ML-r2SCAN with HSE06 band edges gives antisite S on the N sublattice (S(N)) in Gd3NOS2 (space group C2/m) (in the growth that favours it most) (remark: further charges may be stable) a defect formation energy with E_F halfway between the VBM and CBM of 0.18 eV.

ML-r2SCAN+rVV10 with HSE06 band edges predicts that a substitutional Pt impurity at the In site (Pt(In)) in InNaSTe (space group Cc) (in the growth that favours it most) (remark: further charges may be stable) has a defect formation energy with E_F halfway between the VBM and CBM of 2.63 eV.